Neural-network predictions for real and hypothetical materials (not simulated directly).

We ran ML-r²SCAN with HSE06 band edges on substitutional F on the O site in triclinic Ag2 O7 W2 in P-1 (remark: further charges may be stable) and found that its (+1/0) defect level above the top of the valence band is 2.26 eV.
We ran ML-r2SCAN on the (101) monoclinic Au2 N2 Sr5 surface in C2/m and found that its specific surface energy is 0.48 J/m².
When amorphous Hf89La11 oxynitride with 38% N is calculated with ML-r²SCAN with HSE06's shift (remark: a learned potential made the glass; this method failed a lab check), the estimated Tauc-plot optical bandgap is 3.46 eV.
We ran ML-HSE06 with spin–orbit coupling on the GaSb/In0.9375Al0.0625As heterojunction grown on InP(001) (remark: this method failed a lab check) and found that its conduction band lineup (In0.9375Al0.0625As measured from GaSb) is -0.95 eV.
When Ba2NF in R-3m is calculated with ML-HSE06, the estimated band gap is 1.86 eV.
When Pm-3m TiTc(110) on R-3m NaScO2(10-14) is calculated with ML-r²SCAN+rVV10 (remark: this method failed a lab check), the work of separation (WoS) is 1.22 J/m².
We ran ML-r2SCAN on monoclinic Ac2 Be1 O4 in P21/c and found that its E_form is -3.42 eV/atom.
We ran ML-RPBE on the (010) triclinic C10H10O3 surface in P-1 and found that its RPBE adsorption energy of OH is 1.23 eV.
When In0.1875Ga0.8125As0.625Sb0.375/GaSb on InP(001) is calculated with ML-HSE06 with spin–orbit coupling (remark: this method failed a lab check), the conduction band lineup (GaSb measured from In0.1875Ga0.8125As0.625Sb0.375) is 0.59 eV.
We ran ML-r²SCAN+rVV10 on the (100) monoclinic Cl7 Cs2 Nb3 O5 surface in C2/c (from the bulk band edges) and found that its ionization energy is 6.94 eV.
We ran ML-r²SCAN+D3 on melt-quenched amorphous AlTeSe (atomic ratio Al:Te:Se = 5:12:83) (remark: a learned potential made the glass) and found that its formation energy is 0.00 eV/atom.
When amorphous Mg46Si43Ti11 oxide is calculated with ML-r2SCAN (remark: a learned potential made the glass), the formation energy is -2.96 eV/atom.